# Surrogate-model predictions

According to ML-DFT-r2SCAN, the Ge–Zr exchange defect in Sc5Zr5Ge6 in Amm2, no. 38 (charge: 0) has a ΔE for site exchange of a nearby atom pair of 3.73 eV.
At the ML-r²SCAN with HSE06's shift level, amorphous Ga11Zn5P78Te6 (remark: a learned potential made the glass; this method failed a lab check) shows a predicted Tauc-plot optical bandgap of 1.39 eV.
According to ML-RPBE, the (110) surface of LiGaTe2 in I-42d has a C adsorption energy (RPBE) of 4.70 eV.
At the ML-DFT-r2SCAN level, a (001)-oriented surface of YAuHf2 in I4/mmm, no. 139 shows a WF of 3.43 eV.
At the ML-r²SCAN with HSE06 band edges level, Al substituting for Ti (Al(Ti)) in BaBi4Ti4O15 in Cm, no. 8 (at the chemical potential limit most favorable to the defect) (remark: further charges may be stable) shows a defect formation energy at mid-gap of 0.14 eV.
At the ML model of a dielectric-dependent hybrid + SOC level, the SrGeO3–KTaO3 heterointerface, strained to AgTa0.75Nb0.25O3 (001) (remark: this method failed a lab check) shows a valence-band edge of SrGeO3 above that of KTaO3 of 0.46 eV.
At the ML-DFT-r2SCAN level, SrLi2SiSe2S2 in C2, no. 5 shows an enthalpy of formation of -1.46 eV/atom.
According to ML-DFT-r2SCAN, Y3RuPt2Ge2Sn in Amm2, no. 38 has a shear modulus of 59 GPa.
At the ML-r²SCAN+rVV10 level, amorphous Al37Hf34Ta18Si11 oxide (remark: a learned potential made the glass) shows a per-atom formation energy of -3.31 eV/atom.
At the ML-DFT-r2SCAN level, Sr4Sc8Cr3In6C9 in Cm, no. 8 shows an enthalpy of formation of -0.47 eV/atom.
According to ML-DFT-r2SCAN, Mg3Sc4CuO10 in Pmm2 has a κL (avg., isotopically pure, 300 K, r2SCAN-BTE) of 8.2 W/m-K.
According to ML-r²SCAN+rVV10 with HSE06 band edges, CuPd(110) on top of rock salt-structured MgO(110) has a Schottky barrier to the conduction band of 3.47 eV.
At the ML-r²SCAN+rVV10 level, C4H5N3 in C2/c, no. 15 shows a CBM effective mass of 3.8 m₀.
According to ML-DFT-r2SCAN, amorphous Sb oxynitride with 40% N (remark: a learned potential made the glass) has a predicted electronic band gap taking tail states into account of 1.87 eV.
At the ML-DFT-r2SCAN level, YInF6 in Fm-3m shows a K0 of 88 GPa.
At the ML-DFT-r2SCAN level, a (001)-oriented surface of MnNi2As in P4/nmm, no. 129 shows a surface energy γ of 0.77 J/m2.